Machine-learning estimates, not calculations

[surrogate r2SCAN+rVV10] Cmc21 Ag5SbS4(010) on R-3m Sb2Te3(0001): work of separation = 0.28 J/m²
[surrogate r2SCAN+rVV10] Im-3m Ta(110) on Pbam Ti9Se2(100): work of separation = 4.17 J/m²
[surrogate r2SCAN+rVV10] R-3m Bi(0001) on Pm-3m ThRh3(111): work of separation = 2.15 J/m²
[surrogate r2SCAN+rVV10] R-3c Ni3C(01-12) on Pnma Ni2Si(101): work of separation = 4.05 J/m²
[surrogate r2SCAN+rVV10] Pm-3m TiRu(110) on P63/mmc MoTe2(0001) (remark: this method failed a lab check: work of separation): work of separation = 1.71 J/m²
[surrogate r2SCAN+rVV10] Pnma LaInO3(001) on Cmc21 BaZnF4(010): work of separation = 1.09 J/m²
[surrogate r2SCAN+rVV10] Cmcm SnSe(010) on Cmcm KCuO2(010): work of separation = 0.23 J/m²
[surrogate r2SCAN+rVV10] Al(111) on W-ended W2B(001) (CuAl2 structure) (remark: this method has passed no lab check, and failed one on pairs that react): work of separation = 4.41 J/m²
[surrogate r2SCAN+rVV10] Pm-3m YZn(100) on Cmmm Ta5B6(010): work of separation = 3.91 J/m²
[surrogate r2SCAN+rVV10] Ir(001) on ZnF2(110) (rutile structure) (remark: this method failed a lab check: a work of adhesion's change between two substrates): work of separation = 0.8 J/m²
[surrogate r2SCAN+rVV10] R32 Ni3Se2(10-11) on Fm-3m Xe(110) (remark: this method failed a lab check: work of separation): work of separation = 0.17 J/m²
[surrogate r2SCAN+rVV10] interface between Y(0001) and TiAl-terminated antiperovskite-type Ti3AlN(001) (remark: this method has passed no lab check, and failed one on pairs that react): work of separation = 2.49 J/m²
[surrogate r2SCAN+rVV10] Pnma HfSi(210) on Fm-3m RbCl(100) (remark: this method failed a lab check: work of separation): work of separation = 0.38 J/m²
[surrogate r2SCAN+rVV10] P6/mmm SrPd5(0001) on Fd-3m PrMg2(111): work of separation = 3.76 J/m²
[surrogate r2SCAN+rVV10] I-42m Cu2HgGeS4(001) on P-43m Cu3NbSe4(100): work of separation = 0.73 J/m²
[surrogate r2SCAN+rVV10] Fd-3m Si(100) on Ima2 Sr2In2O5(100): work of separation = 3.05 J/m²
[surrogate r2SCAN+rVV10] P63/mmc Os(0001) on I4/mmm SrGa4(101): work of separation = 3.43 J/m²
[surrogate r2SCAN+rVV10] P213 PtAl(111) on Im-3m Fe(110): work of separation = 3.4 J/m²
[surrogate r2SCAN+rVV10] Pm-3m HfIr3(100) on P21/c XeF4(10-2) (remark: this method failed a lab check: work of separation): work of separation = 5.22 J/m²
[surrogate r2SCAN+rVV10] Pm-3m BaMoO3(100) on Fm-3m KCl(100) (remark: this method failed a lab check: work of separation): work of separation = 0.54 J/m²
[surrogate r2SCAN+rVV10] Pnnm Ti2Se(100) on P6222 NbGe2(10-10): work of separation = 3.24 J/m²
[surrogate r2SCAN+rVV10] Pm-3m LuPd(110) on R-3m PtCoO2(0001): work of separation = 5.34 J/m²
[surrogate r2SCAN+rVV10] P-6m2 NbN(10-11) on Pnma SnSe(100) (remark: this method failed a lab check: work of separation): work of separation = 2.01 J/m²
[surrogate r2SCAN+rVV10] Pm-3m RuAl(110) on Pm-3m MgAg(110): work of separation = 2.94 J/m²